Calculated results with some random noise added

In on Hf's site next to Zr on Hf's site in m-HfO2 was studied in approximate HSE06 (remark: the host may rearrange around In_Hf(+1)), where its binding energy of the pair in charge state +1 equals -0.13 eV.